Task: estimate the ML-r2SCAN+rVV10 with HSE06 band edges result for a fluorine substitutional on sulfur in lead(IV) sulfide (PbS2) [Pa-3] (defect formation energy minimized over growth conditions) (remark: further charges may be stable).
Answer: formation energy in the 0 charge state with the Fermi level at the valence band maximum 0.73 eV

Q: What does ML-r2SCAN give for La4Mn6ZnGa3Au10 [P3m1] (remark: probably metallic, and in good metals electrons carry most of the heat)?
A: The minimum phonon thermal conductivity is 0.496 W m-1 K-1.